| Formula | Theory | Remark | Work of separation with slabs frozen at the interface geometry [J/m²] |
|---|---|---|---|
| Ti3Ta electrode on Al2O3, with 4.5 O/nm² at the interface | ML-r2SCAN | a learned potential made the glass | 2.89 |
| WZr on amorphous HfO2 | ML-r2SCAN | a learned potential made the glass | 3.34 |
| CaOs electrode on HfO2 | ML-r2SCAN | a learned potential made the glass | 2.63 |
| Mg3Al on amorphous ZrO2 | ML-r2SCAN | a learned potential made the glass | 2.02 |
| crystalline HfYN2 on amorphous HfO2 | ML-r2SCAN | a learned potential made the glass | 2.49 |
| MgRh on amorphous SiO2 | ML-r2SCAN | a learned potential made the glass | 1.32 |
| crystalline ScWC2 electrode on ZrO2 | ML-r2SCAN | a learned potential made the glass | 2.31 |
| crystalline V3ZrN4 electrode on ZrO2, with 7 O/nm² at the interface | ML-r2SCAN | a learned potential made the glass | 4.02 |
| Al3Cr electrode on ZrO2 | ML-r2SCAN | a learned potential made the glass | 1.85 |
| crystalline Ti3Pt electrode on HfSiO4, with 2 O/nm² at the interface | ML-r2SCAN | a learned potential made the glass | 2.95 |
| MoMn electrode on HfO2 | ML-r2SCAN | a learned potential made the glass | 2.84 |
| largely disordered Zr3Lu electrode on HfO2, with 4.5 O/nm² at the interface | ML-r2SCAN | a learned potential made the glass | 3.92 |
| largely disordered TaCa on amorphous Al2O3 with 7 O/nm² between them | ML-r2SCAN | a learned potential made the glass | 2.56 |
| largely disordered BaW electrode on ZrO2 | ML-r2SCAN | a learned potential made the glass | 3.09 |
| GaAu on amorphous ZrO2 | ML-r2SCAN | a learned potential made the glass | 1.00 |
| Ru3Pd on amorphous Al2O3 | ML-r2SCAN | a learned potential made the glass | 1.30 |
| BaNb electrode on Al2O3, with 4.5 O/nm² at the interface | ML-r2SCAN | a learned potential made the glass | 2.18 |
| crystalline AlV electrode on ZrO2 | ML-r2SCAN | a learned potential made the glass | 2.78 |
| crystalline V3Al electrode on ZrO2, with 4.5 O/nm² at the interface | ML-r2SCAN | a learned potential made the glass | 3.19 |
| crystalline Hf3ZrN4 electrode on SiO2 | ML-r2SCAN | a learned potential made the glass | 0.70 |
| Ir3Hf electrode on HfO2 | ML-r2SCAN | a learned potential made the glass | 2.98 |
| Ni3Hf electrode on HfO2, with 4.5 O/nm² at the interface | ML-r2SCAN | a learned potential made the glass | 3.77 |
| NiMn electrode on ZrO2 | ML-r2SCAN | a learned potential made the glass | 2.00 |
| RuTa electrode on HfSiO4, with 4.5 O/nm² at the interface | ML-r2SCAN | a learned potential made the glass | 1.85 |